formula  space group  system  method  remark  result
PbSnxTi1−xO3 (x = 0.5)/BaxSr1−xZrO3 (x = 0.5) interface, pseudomorphic on KTaO3(001)  -  -  an ML model of a dielectric-dependent hybrid + SOC  this method failed a lab check  conduction band step from PbSn0.5Ti0.5O3 to Ba0.5Sr0.5ZrO3 1.25 eV
amorphous P72Al14Ge8Nb6 oxide  -  -  ML-r2SCAN+rVV10  a learned potential made the glass  Young's modulus 57 GPa
O6PbPdTi  Pm  -  ML-r2SCANh  without LO-TO splitting  top zone-centre optical mode 734 1/cm
As2CdSi  I-42d  In dopant on a Cd site (In_{Cd})  ML-r2SCAN with HSE06 band edges  further charges may be stable  (+/0) level relative to the valence band maximum 1.46 eV
CuAu(101)–wurtzite-structured GaN(10−10) interface  -  -  ML-r2SCAN+rVV10 with HSE06 band edges  -  Schottky barrier height for electrons 1.58 eV
Be3Zn3GaSbSe7  P21/c  -  ML-DFT-r2SCAN  -  ε∞ (r2SCAN) 7.21
Cu15Pd2Sc3Zn2  P1  -  ML-DFT-r2SCAN  -  predicted electronic band gap 0.00 eV
GeIr6Sc  Fm-3m  -  ML-DFT-r2SCAN  -  K0 286 GPa
I-42m Cu2CdGeSe4(001) on P2/c GdTaO4(001)  -  -  ML-r2SCAN+rVV10  this method failed a lab check  interface separation energy 0.59 J m-2
Sc3Hf gate electrode on amorphous ZrO2  -  -  ML-DFT-r2SCAN  a learned potential made the glass  unrelaxed interfacial separation energy per unit area 4.93 J m-2
tetragonal Pb2ZrTiO6(100) [perovskite (110)]/cubic KCl(100) stack  -  -  ML-r2SCAN+rVV10 with HSE06 band edges  -  valence band step from KCl to Pb2ZrTiO6 1.89 eV
BeRbRhSe3  Cmcm  antisite Rh on the Se sublattice (Rh_{Se})  ML-DD-RSH-CAM  further charges may be stable  (0/−) level relative to the valence band maximum 1.28 eV
GaSnZr2  P21/m  -  ML-DFT-r2SCAN  -  predicted electronic band gap 0.00 eV
B4BaBi2O10  P21/c  Ni dopant on a Bi site (Ni_{Bi})  ML-DFT-HSE06  further charges may be stable  (0/−) level relative to the valence band maximum 0.92 eV
BiSe2  P-6m2  -  ML-r2SCAN+D4  -  predicted electronic band gap 0.36 eV
Fe31Si  Fm-3m  -  ML-DFT-r2SCAN  -  shear modulus 62 GPa
(ZrO2)0.52(TiO2)0.35(Bi2O3)0.13 glass  -  -  ML-r2SCAN with HSE06's shift  a learned potential made the glass; this method failed a lab check  predicted Eg (Tauc) 3.93 eV
TlMgGa4O8  F-43m  -  ML-r2SCAN+rVV10  -  shear modulus 58 GPa
Ag8Fe4Th (001) surface  I4/mmm  -  ML-DFT-r2SCAN  -  workfunction 4.03 eV
PdO  Fm-3m  -  ML-PBEsol+U  -  static dielectric constant κ 17.8
K(110) on Sn-ended CaSnO3(010) (orthorhombic perovskite structure)  -  -  ML-r2SCAN+rVV10 with HSE06 band edges  -  Schottky barrier height for electrons 0.30 eV
Cs3Fe2O6Ti  P4mm  -  ML-DFT-HSE06  -  predicted electronic band gap 2.58 eV
Ti(0001)/ML GaS  -  -  ML-r2SCAN+rVV10 with HSE06 band edges  this method failed a lab check  Schottky barrier height for electrons 1.72 eV
VN(100)/ML ZrS3  -  -  ML-r2SCAN+rVV10 with HSE06 band edges  this method failed a lab check  Schottky barrier height for electrons 0.03 eV